According to ML-r²SCAN+rVV10, Ag₂NiMn₂S₆(001) [C2/m] has a valence band maximum below the vacuum level of 4.43 eV. According to ML-r²SCAN+rVV10, non-crystalline Ta–Hf–Al–O (25.3 at.% Ta, 2.6 at.% Hf, 1.5 at.% Al and 70.6 at.% O) (remark: a learned potential made the glass) has a Young's modulus of 95 GPa. According to ML-r²SCAN+rVV10 with HSE06 band edges, CuAu(101) deposited on MgAl₂O₄(001) has an n-type Schottky barrier height of 3.62 eV. At the ML-r²SCAN level, amorphous SiO2/HfO2 with an oxide layer of 75% Ba and 25% Na (remark: a learned potential made the glass; this method failed a lab check; the HfO2 is largely crystalline) shows a ΔVt of -1.452 V. According to ML-r²SCAN, W3Au3B8 [P3] has a plasma energy ħω_p of 3.72 eV. According to ML-HSE06 with spin–orbit coupling, the Al₀.₀₆₂₅Ga₀.₉₃₇₅As₀.₈₁₂₅P₀.₁₈₇₅–Al₀.₁₈₇₅Ga₀.₈₁₂₅As₀.₆₂₅P₀.₃₇₅ heterointerface, strained to GaAs (001) (remark: this method failed a lab check) has a conduction-band offset (second layer minus the first layer) of 0.15 eV. According to ML-r²SCAN+rVV10, KZr₄AgSe₇S [I4̄2d] has a shear modulus μ of 20.5 GPa. According to ML-r²SCAN, amorphous Al96Y4 oxide (remark: a learned potential made the glass) has an E_form of -3.13 eV per atom. According to ML-r²SCAN+rVV10 with HSE06 band edges, Cu₃NbSe₄(100) covered by Mo₃Te₄(011̄2) (remark: this method failed a lab check) has an n-type Schottky barrier height of 1.42 eV. At the ML-r²SCAN+D3 level, non-crystalline SiAsSe (atomic ratio Si:As:Se = 13:30:57) (remark: a learned potential made the glass) shows an estimated band gap Eg excluding band-tail states of 1.91 eV. At the ML-r²SCAN+rVV10 with HSE06 band edges level, a H interstitial (Hᵢ) in CdSbP [C2] (in the growth that favours it most) (remark: further charges may be stable) shows a defect formation energy with EF halfway between the VBM and CBM of 1.04 eV. According to ML-r²SCAN, FeNi₇Ge₉RuPt₂ [P4mm] has a ΔHf of -0.23 eV per atom. At the ML-GGA-PBEsol level, Be₉Te₆N₂(101̄0) [P6₃/mmc] shows a valence band maximum below the vacuum level of 4.95 eV. According to ML-r²SCAN, La16Ta3In4Sn2Pd4 [P63/mmc] has a plasma energy ħω_p of 1.49 eV. At the ML-r²SCAN level, ZnO(101̄0) covered by ScNiSi shows an interface energy per unit area of -1.63 J/m2. At the ML-HSE level, a Mg interstitial (Mgᵢ) in Mg₃Te₃OsSe₈ [C2] (remark: further charges may be stable) shows a (+/0) level relative to the valence band maximum of 0.95 eV. At the ML-RPBE level, MgNi₄Si₆(102) [I4̄2m] shows an Ead of H using RPBE of -0.38 eV. At the ML-r²SCAN level, RbNaCuP(310) [Pmmn] shows a valence band maximum below the vacuum level of 2.22 eV. At the ML-r²SCAN with HSE06 band edges level, a Li substitutional on Hg (Li(Hg)) in HgBeSe₂ [Pna2₁] (remark: further charges may be stable) shows an acceptor ionization energy (0/−) of 0.06 eV. At the ML-r²SCAN level, Ni₃Sn(111) [Pm3̄m] shows a vacuum work function of 4.71 eV. According to ML-r²SCAN+rVV10 with HSE06 band edges, a Te-on-Zn antisite (Te(Zn)) in Zn₄TeS₃ [R3m] (remark: further charges may be stable) has a (+/0) level relative to the valence band maximum of 0.05 eV. At the ML-HSE level, a Se interstitial (Seᵢ) in Mg₄Se₃S [R3̄m] (remark: further charges may be stable) shows a (+/0) level relative to the valence band maximum of 0.53 eV. According to ML-HSE, non-crystalline GeSiSbSe (atomic ratio Ge:Si:Sb:Se = 18:4:26:52) (remark: a learned potential made the glass) has an estimated band gap Eg excluding band-tail states of 1.78 eV. At the ML-r²SCAN+rVV10 with HSE06 band edges level, P63/mmc RhTe(10-11) on Pmc21 ScAlN2(100) [wurtzite (11-20)], fit 4 (remark: this method failed a lab check) shows an n-type Schottky barrier height of 2.42 eV. At the ML-r²SCAN+rVV10 level, Ba₃GeTe₄ [R3m] shows a ΔHf of -1.54 eV per atom. At the ML-HSE level, Li7SbS2 [Imm2] shows an estimated Eg of 1.85 eV. According to ML-r²SCAN, V11Rh [Immm] has a shear modulus μ of 47.4 GPa. According to ML-HSE06 with spin–orbit coupling, the Ga₀.₃₁₂₅In₀.₆₈₇₅As–ZnTe₀.₆₂₅S₀.₃₇₅ heterointerface, strained to Sn (110) (remark: this method failed a lab check) has a valence-band offset (first layer minus the second layer) of 0.31 eV. According to ML-r²SCAN+U, YFe3IrO9 [P63/mmc] (remark: without LO-TO splitting) has a highest optical phonon frequency at Γ of 749 cm⁻¹. At the ML-HSE06 on a learned potential's paths level, La migration by the vacancy mechanism in Ba3LaRhO6 [R-3c] (charge: 2, path: the easiest) shows an Em of 1.85 eV. At the ML-HSE06 with spin–orbit coupling level, In0.3125Ga0.6875As/In0.125Al0.875As on InP(001) (remark: this method failed a lab check) shows a valence-band offset (first layer minus the second layer) of 0.42 eV. At the ML-r²SCAN level, Zr₃Ga₂Bi [Pbcm] shows a plasma energy ħω_p of 2.40 eV.